an ML model of the study of a defect (r2SCAN, against HSE06's band edges) gives the H interstitial in Ag2S in Cmcm (remark: further charges may be stable) a defect formation energy for a midgap Fermi level, minimized over the allowed atomic chemical potentials of 1.45 eV. ML-r2SCAN with HSE06 band edges gives Tl substituting for Sr in As2O13Sr5U in P1 (in the growth that favours it most) (remark: further charges may be stable) a midgap formation energy of 1.01 eV. ML-r2SCAN with HSE06 band edges predicts that Mg on Sc's site in Ca2ScTaO6 in Fm-3m (in the growth that favours it most) (remark: further charges may be stable) has a midgap formation energy of -0.68 eV. ML-r2SCAN with HSE06 band edges predicts that Cl on O's site in SrCa4O5 in C2/m (in the growth that favours it most) (remark: further charges may be stable) has a midgap formation energy of 0.46 eV. ML-r2SCAN+rVV10 with HSE06 band edges predicts that Ge substituting for As in AsSi in C2/m (in the growth that favours it most) (remark: further charges may be stable) has a midgap formation energy of 0.62 eV. ML-r2SCAN with HSE06 band edges gives Nb substituting for Hf in Al2Ca2Hf2O9 in Pbcn (in the growth that favours it most) (remark: further charges may be stable) a midgap formation energy of 0.52 eV. ML-r2SCAN with HSE06 band edges gives the Na interstitial in Al2B2BaO7 in R32 (in the growth that favours it most) (remark: further charges may be stable) a midgap formation energy of -0.13 eV. ML-r2SCAN with HSE06 band edges gives Ta on the Bi site in BiO4Ta in P-1 (in the growth that favours it most) (remark: further charges may be stable) a midgap formation energy of 0.29 eV. an ML model of the study of a defect (r2SCAN+rVV10, against HSE06's band edges) predicts that N substituting for O in O2Ti in Pbcn (remark: further charges may be stable) has a defect formation energy for a midgap Fermi level, minimized over the allowed atomic chemical potentials of 2.13 eV. ML-r2SCAN+rVV10 with HSE06 band edges gives Cr on the Si site in Cr4S8Si in F-43m (in the growth that favours it most) (remark: further charges may be stable) a midgap formation energy of 0.67 eV. an ML model of the study of a defect (r2SCAN, against HSE06's band edges) predicts that interstitial Li in La12GeO20 in I23 (remark: further charges may be stable) has a defect formation energy for a midgap Fermi level, minimized over the allowed atomic chemical potentials of 0.34 eV. an ML model of the study of a defect (r2SCAN+rVV10, against HSE06's band edges) gives Cr substituting for Al in Al3InSb4 in P-43m (remark: further charges may be stable) a defect formation energy for a midgap Fermi level, minimized over the allowed atomic chemical potentials of 1.34 eV. ML-r2SCAN with HSE06 band edges predicts that Pt on As's site in CaCdAlSiAs in P3m1 (in the growth that favours it most) (remark: further charges may be stable) has a midgap formation energy of 1.62 eV. ML-r2SCAN with HSE06 band edges predicts that Li on Mg's site in MgS in Fm-3m (in the growth that favours it most) (remark: further charges may be stable) has a midgap formation energy of -0.44 eV. ML-r2SCAN with HSE06 band edges predicts that F substituting for O in Cd4OS3 in Pmn2_1 (in the growth that favours it most) (remark: further charges may be stable) has a midgap formation energy of -0.42 eV. ML-r2SCAN+rVV10 with HSE06 band edges predicts that Te vacancy in CaTe in Fm-3m (in the growth that favours it most) (remark: further charges may be stable) has a midgap formation energy of 0.14 eV. an ML model of the study of a defect (r2SCAN, against HSE06's band edges, with one trapped carrier's self-interaction removed) predicts that Zn substituting for Ti in Ba3O12SrTi4 in I4mm (remark: further charges may be stable) has a defect formation energy for a midgap Fermi level, minimized over the allowed atomic chemical potentials of -0.03 eV. ML-r2SCAN with HSE06 band edges gives As substituting for Te in BaF2O5TeW in P2_1/c (in the growth that favours it most) (remark: further charges may be stable) a midgap formation energy of 1.21 eV. an ML model of the study of a defect (r2SCAN+rVV10, against HSE06's band edges, with one trapped carrier's self-interaction removed) gives Sb substituting for Te in GaITe in Pnma (remark: further charges may be stable) a defect formation energy for a midgap Fermi level, minimized over the allowed atomic chemical potentials of 0.60 eV. an ML model of the study of a defect (r2SCAN, against HSE06's band edges) predicts that the O interstitial in Cd4S3Se in Pmn2_1 (remark: further charges may be stable) has a defect formation energy for a midgap Fermi level, minimized over the allowed atomic chemical potentials of 1.93 eV. ML-r2SCAN with HSE06 band edges gives an Ag vacancy in AgAlBe2S4 in Pc (in the growth that favours it most) (remark: further charges may be stable) a midgap formation energy of -0.34 eV. ML-r2SCAN with HSE06 band edges predicts that a Si vacancy in O9RaSi4 in P-6c2 (in the growth that favours it most) (remark: further charges may be stable) has a midgap formation energy of 4.76 eV. ML-r2SCAN with HSE06 band edges gives Te substituting for O in Ba2O6ScTa in Fm-3m (in the growth that favours it most) (remark: further charges may be stable) a midgap formation energy of 4.47 eV. an ML model of the study of a defect (r2SCAN, against HSE06's band edges, with one trapped carrier's self-interaction removed) gives the B interstitial in Al3GaO6 in R-3 (remark: further charges may be stable) a defect formation energy for a midgap Fermi level, minimized over the allowed atomic chemical potentials of 4.47 eV.